Estimates from a network trained on simulations for known or invented materials (not first-principles results).

Formula	Functional	Remark	Mean cationic coordination number ⟨CN⟩
amorphous Mo86Nb14 oxide	ML-r2SCAN+rVV10	a learned potential made the glass	5.17
amorphous Zr45Al29Sb15Y11 oxide	ML-r2SCAN+rVV10	a learned potential made the glass	5.79
melt-quenched amorphous Si0.87Ge0.06Ba0.07O1.93	ML-r2SCAN+rVV10	a learned potential made the glass	4.20
melt-quenched amorphous scandium zirconium oxynitride (Zr/(Sc+Zr) = 0.43, N/(N+O) = 0.07)	ML-r2SCAN+rVV10	a learned potential made the glass	6.10
amorphous Si97Hf3 oxynitride with 15% N	ML-r2SCAN+rVV10	a learned potential made the glass	4.02
melt-quenched amorphous silicon barium aluminum oxynitride (Ba/(Si+Ba+Al) = 0.21, Al/(Si+Ba+Al) = 0.06, N/(N+O) = 0.44)	ML-r2SCAN+rVV10	a learned potential made the glass	4.76
amorphous Zr54Hf46 oxynitride with 20% N	ML-r2SCAN+rVV10	a learned potential made the glass	6.27
melt-quenched amorphous Zr0.96P0.04O2.02	ML-r2SCAN+rVV10	a learned potential made the glass	6.47